Estimates, from a fitted model

For each compound: ML-estimated atomic volume Ω [Å³ per atom]; ML-estimated Debye θ [K]
ScCuCa0.0099Sr0.0001O2 is 12.9, 451
LaAlMoO6 is 12.8, 433
Cs2PbF6 is 20, 138
Sb0.94O0.06 is 29, 191
Rb2WO2F4 is 17.2, 197
BaMgScAg3F10 is 14.1, 299
Cs2GaMo4O16Rb3 is 19.1, 234
TmCuSb2 is 22, 208